Machine-learning estimates, not calculations

| Formula | Symmetry | Case | Functional | Remark | Result |
|---|---|---|---|---|---|
| rutile SnO2 | - | C on Sn's site next to interstitial Li | ML-predicted HSE06 | - | charge-conserving binding energy for C_Sn(0) + Li_i(+1) → C_Sn–Li_i(+1) 0.88 eV |
| h-BN | - | nearest-neighbour configuration of Sn at a site normally held by B and substitutional C on the N site | ML-HSE06 | - | binding energy in the neutral charge state 3.49 eV |
| wurtzite GaN | P63mc | V_Ga-V_Ga pair | ML-estimated HSE06 | - | binding energy of the complex formed via v_Ga(-1) + v_Ga(0) → v_Ga–v_Ga(-1) 1.04 eV |
| zinc-blende GaAs | F-43m | interstitial sodium beside a lithium interstitial | ML-estimated HSE06 | - | energy released by the reaction Li_i(+1) + Na_i(+1) + 2 e⁻ → Li_i–Na_i(0) -0.05 eV |
| β-Ga2O3 | - | nearest-neighbor pair of phosphorus in place of one oxygen atom and substitutional lithium on the gallium sublattice | surrogate HSE06 | - | binding energy (positive if they attract) (Li_Ga(-2) + P_O(-1) → Li_Ga–P_O(-3)) -0.97 eV |
| m-HfO2 | - | As substituting for O directly beside Y occupying one Hf site | surrogate HSE06 | shallow levels aren't counted | transition level for +2/+1 relative to the VBM 2.34 eV |
| alpha-quartz SiO2 | P3221 | N_O substitution beside Al replacing a Si atom | ML-estimated HSE06 | - | stabilization energy of the pair in Al_Si(+1) + N_O(+1) → Al_Si–N_O(+2) 2.66 eV |
| GeO2 | - | Mo in interstitial configuration, q = +3, α-quartz | ML-r2SCAN | - | diffusion barrier 0.96 eV |